In place of calculations or measurements, all entries below give a machine-learned model's estimate of what the named method would yield. Some random noise has been added.

Property: interstitial binding energy (relative to the existing neutral cluster and a distant neutral interstitial, positive if bound); system: one Zr atom in an interstitial position held at the dopant-decorated vacancy B3V in germanium; ML-predicted HSE06 value: 5.03 eV.
Within the ML-predicted r2SCAN approximation, the relaxed separation work (lower of the values for leaving the impurity on the film or on the substrate) for RuAl(110)/IrO2(110) (rutile structure) with 6.7 atoms/nm² of Cl between film and substrate (remark: not checked against measurements) takes the value 0.3 J/m².
Property: relaxed work of separation (impurity left on the energetically preferred surface); system: Ag(111) bonded to B-ended aluminium diboride-type TiB2(0001) with S at an areal density of 10.8 nm^-2 in between (remark: this method has passed no lab check, and failed one on pairs that react); ML-predicted r2SCAN+rVV10 value: 0.7 J/m2.
The value we adopt for the ML-predicted HSE06 incremental interstitial binding energy of one C atom in an interstitial position bound to a complex of one vacancy and three P on adjoining lattice sites in germanium (remark: all defects neutral) is about 2.4 eV.
For a single F interstitial at the interface of Si(110) with an overlayer of Cr3Si (remark: an idealized interface), the interfacial dopant segregation energy expected from ML-predicted r2SCAN is about -1.7 eV.
For a system consisting of a substitutional Be atom at the interface between PdGe and Si(001) (remark: an idealized interface), the ML-predicted r2SCAN interface segregation energy (lowest-energy interface site minus semiconductor bulk site) is about -0.7 eV.
The table lists the ML-predicted HSE06 binding energy (drop in energy from two distant neutral defects to one neutral pair) for a pair of adjacent defects in bixbyite Sc2O3 comprising interstitial Cr and O at an interstitial site as about 4.8 eV.
This section concerns the Au interstitial in the first coordination shell of substitutional In on the Si site in SiGe, ordered as zinc blende (the real alloy is random), whose pair binding energy (neutral charge states, negative if unbound) in ML-predicted HSE06 is about 1.02 eV.
ML-predicted HSE06 predicts the neutral-pair binding energy for the nearest-neighbour configuration of H at an interstitial site and a single Pd interstitial in CeO2 (Fm-3m) to be 1.0 eV.
The value we adopt for the ML-predicted HSE06 defect binding energy (pair and separate parts all uncharged, positive means bound) of one Ba atom in place of a host Hf atom with a single Mn atom replacing Hf as its nearest neighbour in monoclinic HfO2 is 1.4 eV.
ML-predicted r2SCAN | an interface between CaAl2 and Si(111) containing Nb at an interstitial site (remark: an idealized interface) | dopant segregation energy (positive if the dopant prefers the semiconductor interior to every interface site) | -1.4 eV
[ML-predicted HSE06] The neutral-pair binding energy for W at an interstitial site immediately neighbouring N at a site normally held by O in SnO2 is 3.4 eV.
With exchange and correlation described by ML-predicted HSE06, the defect-defect binding energy for O at an interstitial site and one O atom in an interstitial position side by side in SiO2 (remark: all defects neutral) is 1.0 eV.
The neutral-pair binding energy for an extra Co atom on the monolayer in the first coordination shell of S at a site normally held by Se in monolayer WSe2, according to ML-predicted HSE06, is 0.7 eV.
Checked the ML-predicted HSE06 neutral-pair binding energy for the F_O substitutional defect next to Co on the Sc sublattice in bixbyite Sc2O3 and got about 0.4 eV.
With ML-predicted r2SCAN, the interfacial segregation energy (energy at the preferred interface site, taking the semiconductor interior as zero) for the P-on-Si substitution at the plane of contact between Sr5Ge3 and SiGe(001) (remark: an idealized interface) is -0.57 eV.
For Mo(110) in contact with TaN-ended ε-Fe2N-type Ta2N(11-21) across an interface containing 5.9e14 Ti atoms per square centimetre (remark: this method has passed no lab check, and failed one on pairs that react), the relaxed work of separation expected from ML-predicted r2SCAN+rVV10 is 4.1 J/m2.
